{"compound": "ScCuSe", "space_group": "P213", "method": "ML-DFT (r2SCAN)", "optical dielectric constant (real part, 633 nm)": 4.7}
{"compound": "Cr3SiB4", "space_group": "No. 47", "method": "ML-DFT (r2SCAN)", "E_coh [eV per atom]": 5.34}
{"compound": "Ca2Sc3Zn2Sn4Au", "space_group": "P-43m", "method": "ML-DFT (r2SCAN)", "Fermi-level density of states g(EF) in the presence of SOC [per eV per atom]": 0.242}
{"compound": "HfZr2O6", "space_group": "No. 65", "method": "ML-DFT (r2SCAN)", "average volume per atom [A^3/atom]": 12.4}
{"compound": "R-3m MgAl2Se4(0001) on Fm-3m BaS(100)", "method": "ML-r²SCAN+rVV10", "interface dipole Δ [eV]": 0.14}
{"compound": "Mn2IF3", "space_group": "No. 63", "method": "ML-r²SCAN with spin–orbit coupling", "r2SCAN Eg w/ SOC [eV]": 3.09}
{"compound": "NbGe2(10-10) on top of cubic CdS(100)", "method": "ML-r²SCAN+rVV10", "interface dipole Δ [eV]": -1.31}
{"compound": "Fe4NiIr5", "space_group": "No. 12", "method": "ML-DFT (r2SCAN)", "LSPR quality factor −ε′/ε″ (λ = 633 nm)": 0.18}
{"compound": "LaCuON", "space_group": "No. 146", "method": "ML-DFT (r2SCAN)", "C13 [GPa]": 88}
{"compound": "TaNb3Mo", "space_group": "No. 8", "method": "ML-DFT (r2SCAN)", "LSPR quality factor −ε′/ε″ (λ = 633 nm)": 0.12}
{"compound": "AlPaSnO6", "space_group": "No. 163", "method": "ML-r²SCAN shifted to the HSE06 gap", "direct optical absorption onset E_onset at 10 μm⁻¹ [eV]": 5.30}
{"compound": "Sr2Sc7Si", "space_group": "P-4m2", "method": "ML-DFT (r2SCAN)", "N(EF) [per eV per atom]": 0.74}